Surrogate-model predictions for real and hypothetical materials (not first-principles results):

## Tl12H14Br2NiO4 in C2/c
ML-r2SCAN+rVV10 results
bulk modulus K: 19 GPa

## SmLa2Ge5 in Fdd2, orthorhombic
ML-HSE results
remark: 4f levels left out
predicted band gap: 0.0 eV

## V5PS3 in Cm, (100) surface
an ML model of the study of adsorption in HSE06 (starting from r2SCAN's structures) results
E_ads of OH (HSE06): -1.2 eV

## C(111) (Fd-3m) with a TaO2(100) (P42/mnm) overlayer
ML-r2SCAN+rVV10 results
remark: this method failed a lab check
interface separation energy: 4.1 J m-2

## NiSi(011) (Pnma) with a GeSe(100) (Pnma) overlayer
ML-r2SCAN+rVV10 results
remark: this method failed a lab check
interface separation energy: 1.2 J m-2

## TmLa2Pb in Cmcm, orthorhombic
ML-r²SCAN results
bulk modulus K: 43 GPa

## (2 1 0)-oriented PdPtZn3 surface in Pnma, orthorhombic
ML-r²SCAN results
work function: 4.6 eV

## glassy Ga11As47Te32Se10
ML-HSE results
remark: a learned potential made the glass
predicted electronic gap not counting tail states: 1.5 eV

## In in I4/mmm, tetragonal, isolated Mn impurity
ML-r²SCAN results
heat of solution ΔH_sol from the pure element: 0.4 eV

## AlIn electrode on a-ZrO2, with 7 interfacial O atoms per nm²
ML-r²SCAN results
remark: a learned potential made the glass
work of separation with slabs frozen at the interface geometry: 3.7 J m-2

## Ca3Rh4Sn4 in I-43m, cubic
ML-r²SCAN results
formation energy from the elements: -0.7 eV/atom

## RbGeMoCl6 in P312, trigonal
ML-r2SCAN+U+rVV10 results
CBM effective mass: 3 m_e

## ML Sb2Te3 supported on Sn(101)
ML-r2SCAN+rVV10 with HSE06 band edges results
remark: this method failed a lab check
φ_Bn: -0.2 eV

## Ti3Ru4Cu in R-3m, rhombohedral
ML-r²SCAN results
predicted band gap: 0.0 eV

## NaLi2ScBr6 in C2, monoclinic
ML-r2SCAN+rVV10 results
hole effective mass: 2.2 m_e

## Yb2Rh3Cr in R-3m
ML-r²SCAN results
predicted band gap: 0.0 eV

## glassy (HfO2)0.629(Al2O3)0.143(ZrO2)0.229
ML-r²SCAN results
remark: a learned potential made the glass
dielectric constant κ (static): 18

## CaThSi2O7 in C2, monoclinic
ML-r²SCAN results
total (electronic + ionic) dielectric constant: 12

## (01-12)-oriented PtAu2 surface in P-3m1, trigonal
an ML model of the study of adsorption in HSE06+D4 (starting from r2SCAN's structures) results
adsorption energy ΔE_H calculated with HSE06+D4: -0.6 eV

## SrZr0.75Sn0.25O3/Ba0.5Ca0.5Zr0.25Hf0.75O3 interface, strained to SrZrO3 (001)
an ML model of a dielectric-dependent hybrid + spin-orbit coupling results
remark: this method failed a lab check
conduction band offset of Ba0.5Ca0.5Zr0.25Hf0.75O3 with respect to SrZr0.75Sn0.25O3: -0.3 eV

## (0 0 1)-oriented Mg3InGe3As5P2 surface in I-42d, tetragonal
ML-r2SCAN+rVV10 results
E_surf: 0.9 J m-2

## CsCO2F in P21/m
ML-r²SCAN results
CBM effective mass: 0.7 m_e

## Fd-3m Ca2Nb2O7(110) on Pm-3m CsBr(110)
ML-r2SCAN+rVV10 results
remark: this method failed a lab check
interface separation energy: 0.4 J m-2

## RbLaO2 in R-3m, rhombohedral
ML-r2SCAN+rVV10 results
remark: without LO-TO splitting
ω_max(Γ): 427 1/cm